Surrogate-model predictions

crystal & functional & remark & work of separation [J/m²] \\
\hline
Nb₃S₄ (10-10) covered by LaPb₃ (110) & surrogate r2SCAN+rVV10 & - & 1.65 \\
InI (010) covered by Pt₂Si (112) & surrogate r2SCAN+rVV10 & this method failed a lab check: work of separation & 1.1 \\
Rb₂SnCl₆ (110) covered by HfS₃ (001) & surrogate r2SCAN+rVV10 & - & 0.18 \\
Pbcn Mo2C(010) on Fd-3m Ge(111) & surrogate r2SCAN+rVV10 & this method failed a lab check: work of separation & 2.84 \\
Sn (100) in contact with NaF (110) & surrogate r2SCAN+rVV10 & this method failed a lab check: a work of adhesion's change between two substrates & 0.37 \\
P213 RhSi(100) on Pm-3m Mg3NF3(100) & surrogate r2SCAN+rVV10 & this method failed a lab check: work of separation & 1.02 \\
P42/mnm MoO2(100) on P-6m2 WC(11-20) & surrogate r2SCAN+rVV10 & - & 4.11 \\
LaTe (100) covered by Mo (110) & surrogate r2SCAN+rVV10 & - & 1.97 \\